Neural-network predictions (not simulated directly)

Calculations on Ta₃SbAs₂O₁₂ [Fmm2] with ML-HSE yield a predicted energy gap of 3.86 eV. With ML-HSE, we obtain for MoSr₂Na₂O₆ [C2/m] a predicted energy gap of 3.93 eV. With ML-DD-RSH-CAM with spin-orbit coupling, we obtain for AlSr₃P₃ [Cmce] a predicted energy gap of 1.99 eV. With ML-HSE, we obtain for GaRb₂HF₆ [I4/mmm] a predicted energy gap of 8.52 eV. With ML-DD-r2SCANH with spin-orbit coupling, we obtain for ReNa₅O₆ [C2/m] a predicted energy gap of 4.84 eV. With ML-HSE, we obtain for NiMg₃₁N₄₈ [Cm] a predicted energy gap of 1.66 eV. Calculations on strontium zinc oxide [P3₁21] with ML-HSE yield a predicted energy gap of 3.89 eV. With ML-HSE, we obtain for Rb₂Si₂O₃S₂ [P-43m] a predicted energy gap of 4.92 eV.